Estimates from a network trained on simulations for materials that may not exist (not simulated directly).

## bilayer OS
ML-r2SCAN+rVV10 results
remark: this method failed a lab check
W<sub>sep</sub>: 0.230 J/m²

## LiPH<sub>2</sub>O<sub>2</sub> bilayer
ML-r2SCAN+rVV10 results
remark: this method failed a lab check
W<sub>sep</sub>: 0.153 J/m²

## bilayer BaSbSe3
ML-r2SCAN+rVV10 results
remark: this method failed a lab check
W<sub>sep</sub>: 0.341 J/m²

## CuS bilayer
ML-r2SCAN+rVV10 results
remark: this method failed a lab check
W<sub>sep</sub>: 0.382 J/m²

## SnPHO<sub>3</sub> bilayer
ML-r2SCAN+rVV10 results
remark: this method failed a lab check
W<sub>sep</sub>: 0.320 J/m²

## bilayer MgSc2S4
ML-r2SCAN+rVV10 results
remark: this method failed a lab check
W<sub>sep</sub>: 0.314 J/m²

## AgGaP<sub>2</sub>Se<sub>6</sub> bilayer
ML-r2SCAN+rVV10 results
remark: this method failed a lab check
W<sub>sep</sub>: 0.266 J/m²

## Li<sub>2</sub>Br(OH)<sub>3</sub> bilayer
ML-r2SCAN+rVV10 results
remark: this method failed a lab check
W<sub>sep</sub>: 0.437 J/m²

## bilayer IPS
ML-r2SCAN+rVV10 results
remark: this method failed a lab check
W<sub>sep</sub>: 0.231 J/m²

## NiSeO<sub>3</sub> bilayer
ML-r2SCAN+rVV10 results
remark: this method failed a lab check
W<sub>sep</sub>: 0.344 J/m²

## BiHCl bilayer
ML-r2SCAN+rVV10 results
remark: this method failed a lab check
W<sub>sep</sub>: 0.276 J/m²

## Na<sub>2</sub>SO<sub>3</sub> bilayer
ML-r2SCAN+rVV10 results
remark: this method failed a lab check
W<sub>sep</sub>: 0.314 J/m²

## bilayer NbGeTe
ML-r2SCAN+rVV10 results
remark: this method failed a lab check
W<sub>sep</sub>: 0.412 J/m²

## HfNCl bilayer
ML-r2SCAN+rVV10 results
remark: this method failed a lab check
W<sub>sep</sub>: 0.251 J/m²

## Ga<sub>2</sub>Se<sub>5</sub> bilayer
ML-r2SCAN+rVV10 results
remark: this method failed a lab check
W<sub>sep</sub>: 0.282 J/m²

## MnAs<sub>2</sub>Te<sub>4</sub> bilayer
ML-r2SCAN+rVV10 results
remark: this method failed a lab check
W<sub>sep</sub>: 0.332 J/m²

## ZrTeSe bilayer
ML-r2SCAN+rVV10 results
remark: this method failed a lab check
W<sub>sep</sub>: 0.295 J/m²

## LuSeBr bilayer
ML-r2SCAN+rVV10 results
remark: this method failed a lab check
W<sub>sep</sub>: 0.224 J/m²

## Nb<sub>3</sub>SBr<sub>7</sub> bilayer
ML-r2SCAN+rVV10 results
remark: this method failed a lab check
W<sub>sep</sub>: 0.248 J/m²

## WFeCl<sub>5</sub> bilayer
ML-r2SCAN+rVV10 results
remark: this method failed a lab check
W<sub>sep</sub>: 0.214 J/m²

## RbCSeO<sub>3</sub>F<sub>3</sub> bilayer
ML-r2SCAN+rVV10 results
remark: this method failed a lab check
W<sub>sep</sub>: 0.165 J/m²

## bilayer NbVSe5
ML-r2SCAN+rVV10 results
remark: this method failed a lab check
W<sub>sep</sub>: 0.361 J/m²

## VIrTe<sub>4</sub> bilayer
ML-r2SCAN+rVV10 results
remark: this method failed a lab check
W<sub>sep</sub>: 0.413 J/m²

## TaNiTe<sub>5</sub> bilayer
ML-r2SCAN+rVV10 results
remark: this method failed a lab check
W<sub>sep</sub>: 0.347 J/m²

## FeAsSe<sub>4</sub> bilayer
ML-r2SCAN+rVV10 results
remark: this method failed a lab check
W<sub>sep</sub>: 0.285 J/m²

## Nb<sub>2</sub>CSe<sub>2</sub> bilayer
ML-r2SCAN+rVV10 results
remark: this method failed a lab check
W<sub>sep</sub>: 0.386 J/m²

## bilayer FePtTe4
ML-r2SCAN+rVV10 results
remark: this method failed a lab check
W<sub>sep</sub>: 0.486 J/m²

## CrI<sub>3</sub> bilayer
ML-r2SCAN+rVV10 results
remark: this method failed a lab check
W<sub>sep</sub>: 0.212 J/m²

## SiAs<sub>2</sub>Se<sub>4</sub> bilayer
ML-r2SCAN+rVV10 results
remark: this method failed a lab check
W<sub>sep</sub>: 0.317 J/m²

## AlI<sub>2</sub> bilayer
ML-r2SCAN+rVV10 results
remark: this method failed a lab check
W<sub>sep</sub>: 0.162 J/m²

## CoTe<sub>2</sub> bilayer
ML-r2SCAN+rVV10 results
remark: this method failed a lab check
W<sub>sep</sub>: 0.786 J/m²